formula	symmetry	method	predicted energy gap [eV]
Rb2Sn2S3	I213	ML-GW (G0W0@r2SCAN)	2.46
Co₂Sb₃As₃	R3̄	ML-HSE	0.77
Na₅K₆Cs₄As₅	P3̄1m	ML-HSE	0.89
Al₅P₃Se₃	Pmm2	ML-DD-r2SCANH with spin-orbit coupling	2.33
Cu3Al2O6	I4/mmm	ML-HSE	2.43
AlSc₄NaS₈	C2	ML-GW (G0W0@r2SCAN)	2.93
Ir₂TiLi₉Ba₃O₁₅	P6₃/mmc	ML-HSE	1.18
Ba2CaWN4	Fddd	ML-HSE	2.76